Predictions of a model fitted to DFT for real and hypothetical materials (not simulated directly):

When Fe2SiO4 [R-3] (at 300 K) is calculated with ML-r²SCAN+U, the lattice contribution to thermal conductivity in the isotopically pure limit is 9.7 W m⁻¹ K⁻¹.
We ran ML-r²SCAN+rVV10 on AuSn (10-11) (P63/mmc) with a La (0001) (P63/mmc) overlayer (remark: this method failed a lab check) and found that its work of separation is 2.69 J/m².
When the SnNi2Ga15 (0 1 0) surface [Cmcm] is calculated with ML-RPBE, the DFT (RPBE) adsorption energy for O* is 0.27 eV.
When the CuI (10-12) surface [P63mc] (from the bulk band edges) is calculated with ML-DFT-HSE06, the valence band maximum below the vacuum level is 5.62 eV.